formula & space group & functional & result \\
\hline
Sr$_3$RaAs$_8$O$_{16}$ & P-1 & ML-r²SCAN & predicted band gap 3.76 eV \\
SrAgP (10-10) with a KBr (100) overlayer & - & ML-r2SCAN+rVV10 with HSE06 band edges & valence offset (film less substrate) -4.27 eV \\